Machine-learning estimates, not calculations

At the ML-predicted r2SCAN+rVV10 level, CdSnAs2(110) [I-42d] on a Rb2Te(110) [Fm-3m] substrate shows a work of separation of 0.5 J/m².
According to ML-predicted r2SCAN+rVV10, NiMnSb(111) [F-43m] on a CrSBr(001) [Pmmn] substrate (remark: this method failed a lab check: work of separation) has a work of separation of 0.6 J/m².